- BaWO₄(001) [I4₁/a] with a TiAl(001) [P4/mmm] overlayer: ML-r2SCAN+rVV10 interface dipole 1.86 eV
- Ho5Sb4Se [I4/m]: ML-r2SCAN+rVV10 reflectance (633 nm) 37.6 %
- triclinic Sr₂Y₆O₁₁ [P1]: ML-DFT-HSE06 refractive index 1.86
- K3SiSe3 [C2/m], at 300 K: ML-r2SCAN+rVV10 heat capacity weighted anharmonic linewidth percent of frequency 4.82
- triclinic Sr₂Zr₆Pd₃ [P1]: ML-DFT-r2SCAN plasmonic quality −ε1/ε2 at 633 nm 0.14
- monoclinic Li₃La₂SnP₅ [P2₁], calculated at 300 K: ML-DFT-r2SCAN four phonon percent of heat carrying phonons scattering 5.26
- monoclinic Zn₃TeS₂ [Cc]: ML-r2SCAN+rVV10 mean sound speed 2.85 km/s
- rhombohedral TbMo₆Se₈ [R3̄], (112̄0) facet: ML-DFT-r2SCAN tensile surface stress averaged over directions 1.01 N/m
- tetragonal Ca₂CuIO₆ [I4/mmm]: ML-DFT-r2SCAN spin polarisation at Fermi level -38 %
- orthorhombic Al₅O₃N₃ [Pmm2]: ML-r2SCAN+U elastic constant (C44) 70.7 GPa
- tetragonal RhAg₆In [P4/mmm]: ML-DFT-r2SCAN rms Fermi velocity 8.0 ×10⁵ m/s
- trigonal Y₄CrTe₆IrSe₂ [P3m1]: ML-r2SCAN+rVV10 elastic constant (C13) 30 GPa
- rhombohedral BaSn(BO₃)₂ [R3̄]: ML-r2SCAN with spin–orbit coupling conduction spin splitting coefficient α 0.0000 eV Å
- hexagonal La₃CuGeSe₇ [P6₃]: ML-r2SCAN+rVV10 and r2SCAN size of hydrostatic d 0.99 pC/N
- Ba3In2Sb4 [C2/m]: ML-r2SCAN+rVV10 mean sound speed 1.80 km/s
- hexagonal YFSn [P6₃/mmc]: ML-DFT-r2SCAN interband ε2 (3 eV) 7.9
- FeBe4B [R3m]: ML-DFT-r2SCAN reflectance (650 nm) 48.0 %
- Tl2Sr(TeO3)2 [C2/m]: ML-DFT-r2SCAN net moment 0.000 μB/atom
- rhombohedral TmRhZrRuTe₂ [R3m]: ML-r2SCAN+rVV10 Debye temperature of the mean phonon frequency 286 K
- trigonal LiZn₃GaRh [P3̄m1]: ML-DFT-r2SCAN width of hyperbolic range 0.000 eV
- cubic Mn₂TiSn [Fm3̄m]: ML-DFT-r2SCAN interband ε2 (1.5 eV) 22.3
- orthorhombic BaAlSi₄O₃N₅ [Cmc2₁], calculated at 300 K: ML-DFT-r2SCAN lattice thermal conductivity (c) 2.98 W/(m K)
- triclinic Zn₂In₂Al₃SbN₈ [P1]: ML-r2SCAN+rVV10 shifted to the HSE06 gap direct absorption at 589 nm 0.0 per μm
- tetragonal CsAuF₃ [I4/mmm], calculated at 300 K: ML-r2SCAN+rVV10 isochoric heat capacity 2.02 MJ/(m³ K)